Estimates for ideal, clean interfaces

Rh(111)/Sr-ended SrSnO$_{3}$(010) was studied in surrogate r2SCAN+rVV10 (remark: this method failed a lab check: a work of adhesion's change between two substrates), where its W$_{sep}$ equals 1.1 J m-2.
a CuGaS$_{2}$(110) [I$\bar{4}$2d]/Rh$_{2}$S$_{3}$(010) [Pbcn] junction was studied in surrogate r2SCAN+rVV10, where its W$_{sep}$ equals 0.7 J m-2.
Within surrogate r2SCAN+rVV10, Cd(0001)/NbB(111) (remark: this method has passed no lab check, and failed one on pairs that react) is found to have a W$_{sep}$ of 2.1 J m-2.
Within surrogate r2SCAN+rVV10, a Ti$_{2}$InN(0001) [P6$_{3}$/mmc]/Cs$_{2}$HgO$_{2}$(001) [I4/mmm] junction (remark: this method failed a lab check: work of separation) is found to have a W$_{sep}$ of 0.51 J m-2.
Pm-3m ScPt(111) on P63/mmc AuSn(10-11) was studied in surrogate r2SCAN+rVV10, where its W$_{sep}$ equals 2.48 J m-2.
a Cr$_{3}$C$_{2}$(001) [Pnma]/Rh$_{2}$O$_{3}$(001) [Pbcn] junction was studied in surrogate r2SCAN+rVV10 (remark: this method failed a lab check: work of separation), where its W$_{sep}$ equals 4.36 J m-2.